Machine-learning estimates, not calculations

Compound, Space group, System, Method, Complex binding energy for Sc(Hf)^{-} + Si(Hf)^{0} → (Sc(Hf)-Si(Hf))^{-} (positive means attraction) [eV]
polar orthorhombic HfO2, "Pca21, orthorhombic", Si at the Hf position adjacent to Sc at the Hf position, surrogate DFT-HSE06, 0.19